| compound | space group | functional | modulus of elasticity in shear [GPa] |
|---|---|---|---|
| AlIn2LaS7Tl2 | P-1 | ML-r2SCAN+rVV10 | 15.2 |